Estimated by a model fitted to DFT

Crystal & Method & W_sep [J m-2] \\
\hline
tetragonal BaTiO3(100) deposited on rhombohedral CdCl2(0001) & ML-estimated r²SCAN+rVV10 & 0.4 \\
Pmn21 WTe2(001) on Pm-3m Ti3AlC(100) & ML-estimated r²SCAN+rVV10 & 1 \\